Machine-learning estimates, not calculations

ML-r2SCAN+rVV10 run on HgF₂(110) [Fm3̄m]/MoS₂(0001) [R3m] finished: ideal work of separation (W_sep) = 0.4 J m⁻²